Throughout this document, values are a machine-learned model's estimates of what the named functional would produce, not calculations or measurements. Some random noise has been added.

Modelling a pair of adjacent defects in Si comprising substitutional vanadium and one Sc atom in place of a host Si atom with estimated HSE06, one finds that the pair binding energy (neutral charge states, negative if unbound) is about 3.0 eV.
For the neutral complex binding energy of one Nb atom in an interstitial position and substitutional Na on the Si site in adjacent positions in the silicon lattice, estimated HSE06 yields 2.8 eV.
Property: trap binding energy (last interstitial only, all species neutral, positive if trapped); system: interstitial S trapped by a monovacancy with two Sn substituted in its first shell in Ge (Fd-3m); estimated HSE06 value: 2.65 eV.
If you need the sequential binding energy (energy with which the preformed neutral cluster holds one further neutral interstitial) for Ge (Fd-3m) containing a single Cu interstitial attached to a vacancy decorated with three Sn on adjacent substitutional sites, estimated HSE06 gives about 2.1 eV.
Estimated HSE06 binding energy (energy released when two neutral defects form a neutral pair) for a defect pair in SiGe with Fe substituting for Si next to Ca at a site normally held by Si: 1.04 eV.
Next is the Mg_Si substitutional defect directly beside the Y-on-Si substitution in SiGe, where estimated HSE06 puts the binding energy (cost of moving the two defects far apart, all species neutral) at 0.4 eV.
The predicted pair binding energy (energy of the isolated neutral defects minus that of the neutral pair) for the nearest-neighbour configuration of an interstitial C atom and one Nb atom in an interstitial position in silicon, using estimated HSE06, is 1.6 eV.
Modelling a single Te2Bi2V defect in Ge with estimated HSE06, one finds that the total binding energy (neutral cluster relative to all its separate neutral parts, positive if bound) is 7.8 eV.
Here the binding energy (drop in energy from two distant neutral defects to one neutral pair) for a single Re atom replacing Si in the first coordination shell of Ag on the Ge sublattice in SiGe (F-43m) is given by estimated HSE06 as about 1.0 eV.
With the estimated HSE06 functional, the neutral binding energy (referenced to the two isolated neutral defects, positive if pairing is favoured) for O at an interstitial site immediately neighbouring one Cu atom in place of a host Si atom in Si works out to 0.8 eV.
We report the estimated HSE06 defect-defect binding energy for a complex of one Ta atom in place of a host Ge atom and substitutional Bi on the Ge site at nearest-neighbour separation in SiGe (remark: all defects neutral) as about 0.35 eV.
At the estimated HSE06 level, the pair binding energy (energy of the isolated neutral defects minus that of the neutral pair) for a pair of adjacent defects in SiGe, ordered as zinc blende (the real alloy is random) comprising W at an interstitial site and the Cd-on-Si substitution is 1.8 eV.
[estimated HSE06] The neutral-pair binding energy for a complex of an interstitial Mn atom and an interstitial Al atom at nearest-neighbour separation in germanium is 1.5 eV.
